Surrogate-model predictions

Formula	Method	Remark	Work of separation [J/m²]
K(110) bonded to LaGaO3(010)	estimated r2SCAN+rVV10	this method failed a lab check: a work of adhesion's change between two substrates	1.69